Surrogate-model predictions for possibly hypothetical materials (not simulated directly):

Crystal & Symmetry & Method & Colour CIELAB (L*) \\
\hline
ZnAgCuTi & F$\bar{4}$3m, no. 216 & ML-r²SCAN & 69 \\
Fe$_{6}$Au$_{2}$Zr & Fmm2, no. 42 & ML-r²SCAN & 80 \\
AgZn$_{11}$Ti$_{2}$Zr$_{7}$ & P$\bar{6}$2m, no. 189 & ML-r²SCAN & 80 \\
LaPd2GaSi & P4/nmm & ML-r²SCAN & 78 \\
IrZn$_{34}$AlLa$_{9}$ & Fddd, no. 70 & ML-r²SCAN & 84 \\
Ni$_{2}$Mn$_{2}$Mg & P4/mbm, no. 127 & ML-r²SCAN & 79 \\
SnRhTh & P4/nmm, no. 129 & ML-r²SCAN & 76 \\
In4Sn4Sb & I4/mmm & ML-r²SCAN & 94 \\
In$_{2}$CaAs & Amm2, no. 38 & ML-r²SCAN+rVV10 & 79 \\
Pt$_{2}$ScSi$_{3}$ & Pmc2$_{1}$, no. 26 & ML-r²SCAN & 74 \\
In3Pd2 & R-3 & ML-r²SCAN & 84 \\
Ga$_{4}$V$_{3}$Sb$_{9}$S$_{2}$ & F$\bar{4}$3m, no. 216 & ML-r²SCAN & 73 \\
Ag$_{3}$IrPd$_{4}$ & C2/m, no. 12 & ML-r²SCAN & 85 \\
BiTi$_{2}$As & R3m, no. 160 & ML-r²SCAN & 75 \\
Zr2Au17 & R-3m & ML-r²SCAN & 80 \\
AlZn$_{4}$ & C2/m, no. 12 & ML-r²SCAN & 91 \\
Pt$_{2}$VTi$_{5}$ & P$\bar{4}$m2, no. 115 & ML-r²SCAN & 84 \\
MnSc3Se4 & Cmmm & ML-r²SCAN & 53 \\
Sc$_{6}$Te$_{2}$Se & Pnma, no. 62 & ML-r²SCAN+rVV10 & 73 \\
CuPdTi$_{2}$ & P4/mmm, no. 123 & ML-r²SCAN & 75 \\
Au$_{2}$Ag$_{3}$Ca$_{2}$ & C2/m, no. 12 & ML-r²SCAN & 86 \\
Co$_{10}$Ni$_{10}$C$_{19}$ & Cm, no. 8 & ML-r²SCAN & 75 \\
Co$_{2}$Hf$_{4}$N & I4/mmm, no. 139 & ML-r²SCAN & 76 \\
WCa$_{2}$B$_{10}$ & Pbam, no. 55 & ML-r²SCAN & 69 \\